A fitted model's guesses for real and hypothetical materials:

[ML-DFT-r2SCAN] Rh3PdSc4 in No. 123: formation energy = -1.0 eV/atom
[ML-DFT-r2SCAN] Ru3Ba15O19 in No. 47: formation energy = -2.4 eV/atom